Values estimated by a neural network for possibly hypothetical materials (not calculations).

Compound	Symmetry	Case	Method	Result
NbMgSbO6	#163	temperature: 300 K	ML-r2SCAN meta-GGA	lattice thermal diffusivity α_L 2.1 mm²/s
Cu3Zr4Hf2N3	#8	-	ML-r2SCAN meta-GGA	position of the lowest plasmon resonance 15 eV